Predictions of a model fitted to DFT for possibly hypothetical materials (not calculations)

With ML-r2SCAN+U shifted to the HSE06 gap, we obtain for As1 Co1 O6 Zr1 (No. 163) a refractive index at 589 nm of 2.21.
With ML-r2SCAN shifted to the HSE06 gap, we obtain for F1 O2 Rb1 Se1 (No. 11) a refractive index at 589 nm of 1.67.
Calculations on Fe1 La3 O6 S3 W1 (No. 176) with ML-r2SCAN shifted to the HSE06 gap yield a refractive index at 589 nm of 3.11.
With ML-r2SCAN shifted to the HSE06 gap, we obtain for Br2 Ca3 O6 Se2 (No. 5) a refractive index at 589 nm of 1.84.
With ML-r2SCAN+rVV10 shifted to the HSE06 gap, we obtain for CaAl2Br8 (C2/m) a refractive index at 589 nm of 1.79.
With ML-r2SCAN shifted to the HSE06 gap, we obtain for Na2 Se4 Sr1 Zn2 (No. 12) a refractive index at 589 nm of 2.41.
With ML-r2SCAN+U shifted to the HSE06 gap, we obtain for Co5 Fe1 O12 (No. 12) a refractive index at 589 nm of 3.27.
Calculations on Cl2 Hg1 O2 Ra2 (No. 12) with ML-r2SCAN+rVV10 shifted to the HSE06 gap yield a refractive index at 589 nm of 1.88.